{"formula": "CdTe/Cd0.5625Hg0.4375Te heterojunction, (001) orientation, at the in-plane lattice constant of In0.625Ga0.375Sb", "xc": "ML-HSE06 + SOC", "remark": "this method failed a lab check", "VBO (first layer relative to the second layer) [eV]": -0.2}
{"formula": "FeAu8", "sg": "I4/mmm", "case": "(114) surface", "xc": "ML-DFT (r2SCAN)", "surface formation energy [J/m2]": 0.9}
{"formula": "Y4PuNpN8", "sg": "C2", "xc": "ML-hybrid DFT (HSE06)", "optical permittivity ε_opt": 9}
{"formula": "Rb3AsTeSeS2", "sg": "P21/c", "xc": "ML-GW (G0W0 from r2SCAN)", "estimated energy gap [eV]": 3.6}
{"formula": "Gd2TiO5", "sg": "P42/m", "xc": "ML-r2SCAN+rVV10", "m_h [m₀]": 2.9}
{"formula": "Cr3Al3C", "sg": "Fd-3m", "xc": "ML-DFT (PBEsol)", "estimated energy gap [eV]": 0.0}
{"formula": "Bi3Po2Se2", "sg": "R-3m", "xc": "ML-DFT (r2SCAN)", "resistivity ρ at 300 K [micro-ohm cm]": 106}
{"formula": "C12H14O10", "sg": "P-1", "case": "(10-1) slab, from the bulk band edges", "xc": "ML-r2SCAN+rVV10", "ionization energy [eV]": 6.1}
{"formula": "ScGa7As8", "sg": "Cm", "case": "at 300 K", "xc": "ML-DFT (r2SCAN)", "phonon thermal conductivity of the isotopically pure crystal [W/mK]": 17}
{"formula": "BaSiP2", "sg": "Cmc21", "xc": "ML-GW (G0W0 from r2SCAN)", "estimated energy gap [eV]": 1.6}
{"formula": "GaSb/In0.375Al0.625As0.75Sb0.25 heterojunction, (110) orientation, at the in-plane lattice constant of GaAs", "xc": "ML-HSE06 + SOC", "remark": "this method failed a lab check", "VBO (first layer relative to the second layer) [eV]": 0.9}
{"formula": "Ga2AsP(110) covered by IrGe", "xc": "ML-r2SCAN with HSE06 band edges", "remark": "this method failed a lab check", "Schottky barrier height for electrons [eV]": 1.2}
{"formula": "ZnCu3SiPt4Se9", "sg": "P-1", "xc": "ML-hybrid DFT (HSE06)", "estimated energy gap [eV]": 0.0}
{"formula": "Sr2CrN4", "sg": "P21", "case": "(001) slab", "xc": "ML-r2SCAN+U", "surface formation energy [J/m2]": 0.8}
{"formula": "LiLaO2", "sg": "R-3m", "case": "at 300 K", "xc": "ML-DFT (r2SCAN)", "phonon thermal conductivity of the isotopically pure crystal [W/mK]": 4}
{"formula": "ErHgGa", "sg": "P63mc", "case": "(11-21) slab", "xc": "ML-DFT (r2SCAN)", "vacuum work function [eV]": 4.0}
{"formula": "a-Ga13Si4Sb83", "xc": "an ML model of a learned potential", "density ρ [g/cc]": 5.6}
{"formula": "YOF", "sg": "P4/nmm", "case": "vanadium at the yttrium position", "xc": "ML-r2SCAN with HSE06 band edges", "remark": "further charges may be stable", "E(1+/0) - E_VBM [eV]": 2.6}
{"formula": "a-SiO2/a-HfO2 (oxide layer: 75% Na + 25% Nd)", "xc": "ML-DFT (r2SCAN)", "remark": "a learned potential made the glass; this method failed a lab check; the HfO2 is largely crystalline", "ΔV_th [V]": -1.38}
{"formula": "Ru2SnP", "sg": "P21/c", "xc": "ML-DFT (r2SCAN)", "compression modulus [GPa]": 183}
{"formula": "CdZnTe2(110) covered by NbTe2", "xc": "ML-r2SCAN with HSE06 band edges", "remark": "this method failed a lab check", "Schottky barrier height for electrons [eV]": 1.0}
{"formula": "a-(TiO2)0.443(BaO)0.42(Nb2O5)0.136", "xc": "ML-r2SCAN+rVV10", "remark": "a learned potential made the glass", "energy of formation [eV atom⁻¹]": -3.3}
{"formula": "Er3CuSiS7", "sg": "P63", "xc": "ML-DFT (r2SCAN)", "G [GPa]": 39}
{"formula": "SrHfO3/PbSn0.5Hf0.5O3 heterojunction, (001) orientation, at the in-plane lattice constant of SrZr0.5Ti0.5O3", "xc": "an ML model of a dielectric-dependent hybrid + SOC", "remark": "this method failed a lab check", "CBO (second layer relative to the first layer) [eV]": -2.0}